- amorphous Si55Al36B9 oxide: ML-r2SCAN with HSE06's shift (remark: a learned potential made the glass; this method failed a lab check) estimated Tauc gap 6.63 eV
- amorphous 25.8In2O3·36.5WO3·26.4ZnO·11.3SnO2: ML-r2SCAN with HSE06's shift (remark: a learned potential made the glass; this method failed a lab check) estimated Tauc gap 3.60 eV
- amorphous Ti45Ir33Si22 oxide: ML-r2SCAN with HSE06's shift (remark: a learned potential made the glass; this method failed a lab check) estimated Tauc gap 3.85 eV
- amorphous As33Sb24Si27Te16: ML-r2SCAN with HSE06's shift (remark: a learned potential made the glass; this method failed a lab check) estimated Tauc gap 0.57 eV